crystal	space group	method	Ead of H using RPBE [eV]
hexagonal CsTa3WSn8Co16 (0001) surface	P-6m2	ML-RPBE	-0.14